ML estimates for materials that may not exist (not simulated directly).

ScGeTe3 (#12), substitutional F impurity at the Te site; ML-r2SCAN+rVV10 with HSE06 band edges (remark: further charges may be stable); (+1/0) donor level above the valence band: 0.5 eV
Mg37Si22S41 glass (at.%); ML-r2SCAN with HSE06's shift (remark: a learned potential made the glass; this method failed a lab check); estimated optical band gap (Tauc): 2.8 eV
ScTi2Ni9 (#166), (0001) facet; an ML model of the study of adsorption in HSE06+D4 (starting from r2SCAN's structures); ΔE_N* (HSE06+D4): -0.8 eV
AgHgSe (C2/m); ML-r2SCAN+rVV10; E_form: -0.1 eV atom⁻¹
Ge44Si28Te28 glass (at.%); ML-r2SCAN+rVV10 (remark: a learned potential made the glass); tensile modulus: 55 GPa
Sr2Mg3O5 (#63); ML-r2SCAN meta-GGA; electron effective mass: 0.5 m0
SnTe2 (P-3m1); ML-vdW-DF-cx; estimated Eg: 0.0 eV
Sr2ZnPdO5 (#36), substitutional S impurity at the O site; ML-r2SCAN with HSE06 band edges (remark: further charges may be stable); (+1/0) donor level above the valence band: 0.7 eV
Ag3InGeO5 (#11); ML-r2SCAN meta-GGA; static k value: 11
Ag3SbTe4 (#12), (021) facet; ML-r2SCAN+rVV10; E_vac − EF: 4.9 eV
a-SiO2–Tl3Hf interface; ML-r2SCAN meta-GGA (remark: a learned potential made the glass; this method failed a lab check); effective work function (EWF): 3.8 eV
Rb2Li2DyTi2Cl15 (#11); ML-r2SCAN+rVV10; hole effective mass mp*: 5 m0
C14H4S12 (#2), S antisite on the H site; ML-r2SCAN+rVV10 with HSE06 band edges (remark: further charges may be stable); acceptor ionization energy (0/−1): 1.5 eV
Ba2Ca6O13 (#12), Ba_i diffusion, ion charge: 2, path: the easiest; ML-r2SCAN+U on a learned potential's paths; migration barrier: 0.9 eV
La2PbO4(CO3) (#2), calculated at 300 K; ML-r2SCAN meta-GGA; isotopically pure lattice thermal conductivity: 1.8 W m⁻¹ K⁻¹
B0.56Al0.37Y0.07O1.15N0.24 glass; ML-r2SCAN+rVV10 (remark: a learned potential made the glass); tensile modulus: 94 GPa
In0.375Ga0.625As0.5P0.5/HgTe heterojunction, coherently strained to (110)-oriented GaP; ML-HSE06+SOC (remark: this method failed a lab check); conduction-band edge of HgTe above that of In0.375Ga0.625As0.5P0.5: -0.9 eV
Pt7CaAs2 (I4/mmm), Pt migration by the vacancy mechanism, path: the easiest; ML-r2SCAN on a learned potential's paths; migration barrier: 1.2 eV
Bi7P3O18 (P1), neutral O vacancy, O-rich; ML-r2SCAN meta-GGA; E_form: 3.7 eV
gold(I) chloride (#141), interstitial H; ML-r2SCAN+rVV10 with HSE06 band edges (remark: further charges may be stable); acceptor ionization energy (0/−1): 1.1 eV
GdWSb (#216); ML-r2SCAN+rVV10; estimated Eg: 0.0 eV
MgBiPS4 (#166); an ML model of a calculation of effective masses (r2SCAN on HSE06+D3's structure, without spin-orbit coupling); average hole effective mass: 1.0 m0
BaAlPO5 (P3221); ML-GW (G₀W₀@r2SCAN); estimated Eg: 8.2 eV
silicon phosphide (#36), substitutional As impurity at the P site; ML-r2SCAN+rVV10 with HSE06 band edges (remark: further charges may be stable); acceptor ionization energy (0/−1): 2.0 eV